Surrogate-model predictions

crystal & space group & system & method & result \\
\hline
β-gallium oxide & - & Be–Ca defect pair (Be_{i}–Ca_{Ga}) & estimated HSE06 & binding energy (positive if they attract) (Fermi level at the host's own trapped hole's level) 0.39 eV \\
ordered Hf0.5Zr0.5O2 & Pc, monoclinic & Zr–Y defect pair (Zr_{i}–Y_{Zr}), compositionally ordered alloy & surrogate HSE06 & binding energy (positive if they attract) (Y_Zr(-1) + Zr_i(-1) → Y_Zr–Zr_i(-2)) 0.12 eV \\
diamond cubic silicon & Fd-3m, cubic & Fe–F defect pair (Fe_{i}–F_{Si}) & ML-HSE06 & binding energy (positive if they attract) (F_Si(-1) + Fe_i(0) → F_Si–Fe_i(-1)) 1.6 eV \\
4H-silicon carbide & - & P–Ag defect pair (PC–AgC) & estimated HSE06 & binding energy (positive if they attract) (Ag_C(+1) + P_C(+1) → Ag_C–P_C(+2)) -0.17 eV \\
cubic boron arsenide & - & I–Al defect pair (IAs–AlB) & ML-predicted HSE06 & binding energy (positive if they attract) (Al_B(0) + I_As(+2) → Al_B–I_As(+2)) 0.15 eV \\
m-hafnium oxide & - & Cu–Al defect pair (Cu_{i}–Al_{Hf}) & ML-estimated HSE06 & binding energy (positive if they attract) (Al_Hf(-1) + Cu_i(+2) → Al_Hf–Cu_i(+1)) 1.53 eV \\
HfSiO4 (hafnium silicate) & I41/amd, tetragonal & Zn–P defect pair (ZnHf–PSi) & ML-predicted HSE06 & binding energy (positive if they attract) (P_Si(+1) + Zn_Hf(-2) → P_Si–Zn_Hf(-1)) 1 eV \\
alpha-alumina & R-3c, rhombohedral & In–As defect pair (InAl–AsAl) & ML-HSE06 & binding energy (positive if they attract) (As_Al(0) + In_Al(0) → As_Al–In_Al(0)) 0.11 eV \\
wurtzite aluminum nitride & P63mc, hexagonal & N–Be defect pair (N_{i}–Be_{Al}) & ML-estimated HSE06 & binding energy (positive if they attract) (Be_Al(-1) + N_i(+1) → Be_Al–N_i(0)) 1.68 eV \\
2H-tungsten diselenide & P63/mmc, hexagonal & Na–C defect pair (Na_{i}–C_{Se}) & ML-predicted HSE06 & binding energy (positive if they attract) (C_Se(-2) + Na_i(+1) → C_Se–Na_i(-1)) 1.21 eV \\
anatase titanium dioxide & - & Si–Mg defect pair (SiO–MgTi) & ML-HSE06 & binding energy (positive if they attract) (Mg_Ti(-2) + Si_O(+6) → Mg_Ti–Si_O(+4)) 2.05 eV \\
wurtzite zinc oxide & P63mc, hexagonal & Ta–Cu defect pair (TaZn–CuZn) & estimated HSE06 & binding energy (positive if they attract) (Cu_Zn(0) + Ta_Zn(+2) → Cu_Zn–Ta_Zn(+2)) 0.56 eV \\
wurtzite gallium nitride & - & Nb–As defect pair (NbGa–AsN) & surrogate HSE06 & binding energy (positive if they attract) (As_N(0) + Nb_Ga(+2) → As_N–Nb_Ga(+2)) 0.25 eV \\
rhombohedral lanthanum aluminate & R-3c, rhombohedral & Ta–As defect pair (TaLa–AsO) & ML-predicted HSE06 & binding energy (positive if they attract) (As_O(-1) + Ta_La(-1) → As_O–Ta_La(-2)) 0.98 eV \\
tetragonal strontium titanate & - & Y–Fe defect pair (YTi–FeTi) & ML-HSE06 & binding energy (positive if they attract) (Fe_Ti(+1) + Y_Ti(-1) + h⁺ → Fe_Ti–Y_Ti(+1)) 0.19 eV \\
bixbyite In2O3 & Ia-3 & Ge on In's site next to interstitial Co & ML-HSE06 & binding energy (positive if they attract) (between neutral defects) -0.16 eV \\